Calculated results with some random noise added

Within approximate r²SCAN, Cu migration by the interstitial mechanism in HfSiO4 (I41/amd) (zircon-type, charge +1) is found to have a migration barrier height along [0 0 1] of 0.12 eV.